Estimates for ideal, clean interfaces

the Ce(001)–SiC(11−20) (4H structure) interface was studied in surrogate r2SCAN+rVV10 (remark: this method failed its lab check), where its work of separation (WoS) equals 3.2 J m-2.